Surrogate-model predictions

compound	method	work of separation W_sep [J m-2]
cubic FeNi3(110)/tetragonal CuAl2(101) stack	ML-estimated r2SCAN+rVV10	3.8
L12 Ni3Si(100)/CsCl-type YbPd(111) stack	ML-estimated r2SCAN+rVV10	3.3